Estimated by a model fitted to DFT

HfO2 (Pca21), Se migration by the vacancy mechanism, polar orthorhombic, on O's site, paired with a vacancy of O, charge +2 | estimated DFT-r2SCAN | migration barrier 1.93 eV
alpha-Al2O3 (R-3c), nearest-neighbor Be_Al–Mg_Al pair | ML-estimated DFT-HSE06 | binding energy E_b ((Be_Al–Mg_Al)^-2 formed from Be_Al^-1 + Mg_Al^-1, positive = bound) -0.45 eV
romarchite (SnO), nearest-neighbor Y_Sn–Zr_Sn pair | ML-estimated DFT-HSE06 | binding energy E_b ((Y_Sn–Zr_Sn)^+1 formed from Y_Sn^+1 + Zr_Sn^0, positive = bound) 0.02 eV
LiTaO3 (R3c), silicon hopping between interstitial positions, rhombohedral, net charge 0 | ML-DFT-r2SCAN | migration barrier 1.06 eV
SiC (P63mc), V_C-mediated In_C diffusion, 4H, singly negative | surrogate DFT-HSE06 | migration barrier 5.09 eV
hafnon (HfSiO4), nearest-neighbor F_O–Te_O pair | ML-DFT-HSE06 | binding energy E_b ((F_O–Te_O)^+4 formed from F_O^+1 + Te_O^+3, positive = bound) -0.55 eV
C (Fd-3m), nearest-neighbor B_C–F_i pair | surrogate DFT-HSE06 | binding energy E_b (Fermi energy at the conduction band edge, positive = bound) -1.4 eV
zinc-blende GaAs (F-43m), nearest-neighbor Ti_Ga–As_i pair | ML-estimated DFT-HSE06 | binding energy E_b (Fermi energy at the conduction band edge, positive = bound) 0.79 eV
ZrO2 (P42/nmc), carbon hopping between interstitial positions, tetragonal, net charge +4 | ML-estimated DFT-HSE06 | migration barrier 1.48 eV
beta-Ga2O3, nearest-neighbor Si_Ga–Cu_i pair | estimated DFT-HSE06 | binding energy E_b ((Si_Ga–Cu_i)^+2 formed from Si_Ga^+1 + Cu_i^+1, positive = bound) -0.27 eV
wurtzite GaN (P63mc), nearest-neighbor Li_Ga–Si_N pair | ML-predicted DFT-HSE06 | binding energy E_b ((Li_Ga–Si_N)^+5 formed from Li_Ga^0 + Si_N^+5, positive = bound) 6.78 eV
diamond cubic Si, nearest-neighbor Co_i–H_i pair | estimated DFT-HSE06 | binding energy E_b ((Co_i–H_i)^0 formed from Co_i^+1 + H_i^-1, positive = bound) 1.27 eV
bixbyite In2O3 (Ia-3), Mg on In's site next to Se on O's site | ML-estimated DFT-HSE06 | binding energy E_b ((Mg_In–Se_O)^+3 formed from Mg_In^-1 + Se_O^+4, positive = bound) 2.69 eV
MgO (Fm-3m), Sn on Mg's site next to a vacancy of Mg | surrogate DFT-HSE06 | binding energy E_b ((Sn_Mg–V_Mg)^0 formed from Sn_Mg^+2 + V_Mg^-2, positive = bound) 1.94 eV
rutile GeO2 (P42/mnm), nearest-neighbor Ba_Ge–V_Ge pair | ML-predicted DFT-HSE06 | binding energy E_b ((Ba_Ge–V_Ge)^0 formed from Ba_Ge^0 + V_Ge^0, positive = bound) 3.56 eV
hexagonal BN, nearest-neighbor Ca_B–Cu_i pair | surrogate DFT-HSE06 | binding energy E_b (neutral defects, positive = bound) 4.68 eV
α-quartz SiO2 (P3221), interstitial C next to interstitial H | ML-DFT-HSE06 (remark: shallow levels aren't counted) | (+1/+3) charge transition level above the VBM 1.09 eV
cubic Sc2O3 (Ia-3), Mn on Sc's site next to Si on Sc's site | ML-estimated DFT-HSE06 | binding energy E_b ((Mn_Sc–Si_Sc)^-1 formed from Mn_Sc^-2 + Si_Sc^+1, positive = bound) 0.89 eV
zinc-blende SiGe (F-43m), vacancy of Si next to interstitial Na, an ordered alloy | estimated DFT-HSE06 (remark: shallow levels aren't counted) | (0/+1) charge transition level above the VBM 0.05 eV
TiO2 (P42/mnm), V_Ti-mediated Fe_Ti diffusion, rutile, net charge -4 | surrogate DFT-r2SCAN | migration barrier 1.8 eV
wurtzite ZnO, nearest-neighbor Lu_Zn–Na_i pair | ML-estimated DFT-HSE06 | binding energy E_b ((Lu_Zn–Na_i)^+2 formed from Lu_Zn^+1 + Na_i^+1, positive = bound) -0.43 eV
hexagonal La2O3 (P-3m1), nearest-neighbor Li_La–Y_La pair | ML-predicted DFT-HSE06 | binding energy E_b (Fermi energy at the conduction band edge, positive = bound) -0.04 eV
WS2 (P63/mmc), P migration by the interstitial mechanism, bulk 2H, charge +3 | estimated DFT-HSE06 | migration barrier 1.6 eV
2H-AlN, nearest-neighbor Be_Al–Fe_Al pair | estimated DFT-HSE06 | binding energy E_b ((Be_Al–Fe_Al)^0 formed from Be_Al^0 + Fe_Al^0, positive = bound) 0.29 eV